Estimates from a network trained on simulations for real and hypothetical materials (not simulated directly)

We ran ML-DFT (r2SCAN) on the (11-2) surface of Fe13Pt2 (#2) and found that its vacuum work function is 4.8 eV.
When Sr2Hf3Ta6CdO24 (#15) is calculated with ML-DFT (r2SCAN), the ε∞ (r2SCAN) is 4.5.
When the V_Te defect in Ba2Al6SnTe12 (#5) (defect formation energy minimized over growth conditions) is calculated with ML-r2SCAN+rVV10 with HSE06 band edges (remark: further charges may be stable), the defect formation energy with EF halfway between the VBM and CBM is 2.0 eV.
We ran ML-hybrid DFT (HSE06) on the Cu_Be defect in ordered BeTe0.25S0.75 (#160) (remark: further charges may be stable) and found that its acceptor ionization energy (0/-1) is 0.4 eV.
We ran ML-r2SCAN+rVV10 on orthorhombic SrCO3(001) covered by rhombohedral Sr2NBr(10-11), coincidence cell 2 (remark: this method failed a lab check) and found that its work of separation per unit area is 0.6 J/m2.
When Ba0.5Pb0.5SnO3/CaZrO3, coherently strained to (001)-oriented Ca0.5Sr0.5Zr0.25Sn0.75O3 is calculated with an ML model of a dielectric-dependent hybrid with spin–orbit coupling (remark: this method failed a lab check), the conduction-band edge of CaZrO3 above that of Ba0.5Pb0.5SnO3 is 2.6 eV.
We ran ML-r2SCAN+rVV10 on the (123) surface of ordered Ba0.5Ca0.5F2 (#71) and found that its ionization potential is 7.7 eV.
We ran ML-DFT (r2SCAN) on a neutral O vacancy in KNb(PO4)2 (R-3) (O-rich) and found that its formation energy is 4.3 eV.
When TiAl(101) on thortveitite-type Y2Si2O7(110) is calculated with ML-r2SCAN+rVV10 with HSE06 band edges, the Schottky barrier Φn is 1.8 eV.
When the (30-1) surface of Mn5Ge3 (C2/c) is calculated with ML-RPBE, the energy of hydrogen adsorption with the revised Perdew–Burke–Ernzerhof (RPBE) functional is -0.6 eV.
We ran ML-r2SCAN+rVV10 on glassy Sn–Mg–Zn–O (19.7 at.% Sn, 14.9 at.% Mg, 5.6 at.% Zn and 59.8 at.% O) (remark: a learned potential made the glass) and found that its E-modulus is 127 GPa.
When the (100) surface of CsSr4YAs4 (#10) (from the bulk band edges) is calculated with ML-hybrid DFT (HSE06), the ionization potential is 2.6 eV.
We ran ML-r2SCAN+rVV10 on Pt(111) on MnP-type PtSi(111) (remark: this method failed a lab check) and found that its interface separation energy is 3.6 J/m2.
When paired Na-on-Cs and Cs-on-Na antisites in ordered Cs0.5Na0.5O (#194) (charge: 0) is calculated with ML-DFT (r2SCAN), the formation energy of a close antisite pair is 1.5 eV.
We ran ML-HSE06 with spin–orbit coupling on InAs0.8125Sb0.1875/In0.5625Ga0.4375As0.625Sb0.375 on InP(001) (remark: this method failed a lab check) and found that its valence-band edge of InAs0.8125Sb0.1875 above that of In0.5625Ga0.4375As0.625Sb0.375 is -0.1 eV.
We ran ML-DFT (r2SCAN) on Na2LiPbCl7 (#14) and found that its ε∞ (r2SCAN) is 3.2.
When Pm-3m Fe4N(111) on P63/mmc MnSb(10-10) is calculated with ML-r2SCAN+rVV10 (remark: this method failed a lab check), the work of separation per unit area is 2.5 J/m2.
When TlPbSe2 (#59) is calculated with ML-DFT (r2SCAN) (remark: without LO-TO splitting), the highest phonon wavenumber at q = 0 (without LO–TO splitting) is 144 1/cm.
We ran ML-DFT (r2SCAN) on LiPt3Cu (#156) and found that its estimated Eg is 0.0 eV.
When Ti4CoN2 (#59) is calculated with ML-DFT (r2SCAN), the shear elastic modulus is 124 GPa.
When La8Ag2Al (#12) is calculated with ML-DFT (r2SCAN), the E_form is -0.2 eV atom⁻¹.
We ran ML-DFT (r2SCAN) on S-doped Ti at 750 K and found that its segregation free energy at grain boundaries (ΔF_seg) is -0.5 eV.
When InNi4AgBi6Pd8 (#10) is calculated with ML-r2SCAN+rVV10, the free-carrier plasma frequency is 4.1 eV.
When AsPS4 (#63) is calculated with ML-DFT (r2SCAN), the hole effective mass is 1.0 m₀.